Surrogate-model predictions

We ran ML-HSE06 on S on O's site next to Si on Hf's site in polar orthorhombic HfO2 (space group Pca21) and found that its binding energy (positive if they attract) (S_O(+2) + Si_Hf(0) → S_O–Si_Hf(+2)) is 2.17 eV.